{"formula": "La2Ti17Cd3O41", "sg": "P4mm", "xc": "ML-r2SCAN shifted to the HSE06 gap", "n(E ⊥ c) at 589 nm": 2.3}